{"compound": "Sc4AlGeN2", "space_group": "P-6m2", "method": "ML-r2SCAN meta-GGA", "bulk elastic modulus [GPa]": 123}